Predictions of a model fitted to DFT (not simulated directly).

Within ML-r2SCAN with HSE06's shift, amorphous Si–Hf–O–N (34.6 at.% Si, 4.3 at.% Hf, 28.1 at.% O and 33 at.% N) (remark: a learned potential made the glass; this method failed a lab check) is found to have an estimated Tauc gap of 4.19 eV.

amorphous Zn68Hf23Sn9 oxide was studied in ML-r2SCAN+rVV10 (remark: a learned potential made the glass), where its density equals 6.86 g/cm³.

Within ML-HSE06 hybrid DFT, IInS [I4₁/a] (remark: without LO-TO splitting) is found to have a top optical phonon of 338 cm⁻¹.

Within ML-r2SCAN+rVV10, amorphous TaGeTeS (atomic ratio Ta:Ge:Te:S = 21:17:25:37) (remark: a learned potential made the glass) is found to have a density of 5.87 g/cm³.

Within ML-r2SCAN meta-GGA, Au₈GaIn₃Y₂₄ [I4/mmm] is found to have an energy of formation of -0.61 eV per atom.

Ca15Zr10Br14Cl21 [P-62m] was studied in ML-r2SCAN+rVV10, where its plasma frequency equals 0.82 eV.

Within ML-r2SCAN with HSE06 band edges, Er₂Pt in contact with Si(100), with As segregation (remark: this method failed a lab check; 4f levels left out) is found to have an electron barrier of 0.19 eV.

Within ML-r2SCAN meta-GGA, TaNi₂ in contact with β-Ga₂O₃(100) is found to have an interface energy of 0.73 J/m².

Within ML-r2SCAN+U, Ba₂BiO₆W [Cmm2] is found to have an estimated band gap of 0.83 eV.

the 1L GeS/Ni(100) interface was studied in ML-r2SCAN+rVV10 with HSE06 band edges (remark: this method failed a lab check), where its electron barrier equals 0.88 eV.

Within ML-r2SCAN meta-GGA, Cu₂GeMgS₂Se₂ [Fmm2] (evaluated at temperature T = 300 K) is found to have an isotopically pure lattice thermal conductivity of 5.4 W/(m K).

Within ML-r2SCAN with hybrid band edges, after melting in r2SCAN, the Ge/amorphous Hf₂Tb₂O₇ interface (remark: this method failed a lab check; 4f levels left out) is found to have an electron barrier of 2.72 eV.

Within ML-r2SCAN+rVV10, C₁₀H₁₀N₁₂NiO₂ [P2₁/c] is found to have a shear modulus of 9.7 GPa.

Within ML-r2SCAN meta-GGA, B₅Co₂Mn₅Rh₃ [Cmmm] is found to have a bulk modulus of 201 GPa.

Within ML-r2SCAN meta-GGA, Al₃F₁₁Nb₂O₇Te₃ [P4₂/n] is found to have a mean electron mass of 8.2 electron masses.

a Zn₃Y/amorphous ZrO₂ stack was studied in ML-r2SCAN meta-GGA (remark: a learned potential made the glass), where its unrelaxed work of separation equals 2.58 J/m².